Estimated by a model fitted to DFT

- hexagonal C(0001)/orthorhombic AgCu2PS4(010) stack: surrogate r2SCAN+rVV10 (remark: this method failed a lab check: work of separation) W_sep 0.28 J m-2
- P4/mmm NbIr(110) on Fm-3m Yb(111): surrogate r2SCAN+rVV10 W_sep 2.84 J m-2
- cubic TiW(111) [bcc (111)]/cubic GaAs(111)B stack: surrogate r2SCAN+rVV10 (remark: this method failed a lab check: work of separation) W_sep 3.37 J m-2
- Pd(111)/V-terminated SrVO3(001): surrogate r2SCAN+rVV10 (remark: this method has passed no lab check, and failed one on pairs that react) W_sep 1.57 J m-2
- Au(001)/BeO(11−20): surrogate r2SCAN+rVV10 (remark: this method failed a lab check: a work of adhesion's change between two substrates) W_sep 0.56 J m-2
- hexagonal Ti2AlN(0001)/orthorhombic OsP2(010) stack: surrogate r2SCAN+rVV10 (remark: this method failed a lab check: work of separation) W_sep 5.64 J m-2
- Fm-3m LuS(100) on Pnma Ru4Si3(001): surrogate r2SCAN+rVV10 W_sep 2.35 J m-2
- I4/mmm NbPd3(112) on Cmcm Zr3AlN(001): surrogate r2SCAN+rVV10 W_sep 3.68 J m-2